| compound | space group | system | method | ionization potential [eV] |
|---|---|---|---|---|
| Mn3Cr4Zr6O24 | P-1, triclinic | (301)-oriented surface, from the bulk band edges | ML-r2SCAN+U | 5.89 |
| Lu2MnTiO6 | P2_1/c, monoclinic | (001)-oriented surface, from the bulk band edges | ML-hybrid DFT (HSE06) | 4.75 |